# A fitted model's guesses for real and hypothetical materials

Q: What does ML-DFT-r2SCAN give for BaAg<sub>2</sub>SiTe<sub>3</sub>S in Cm?
A: The predicted band gap is 0.75 eV.